formula  theory  valence band discontinuity ΔEv (positive if higher in Ca₄Sb₂O) [eV]
Ca₄Sb₂O(001) grown on indium nitride (11-20)  ML-r2SCAN+rVV10 with HSE06 band edges  1.29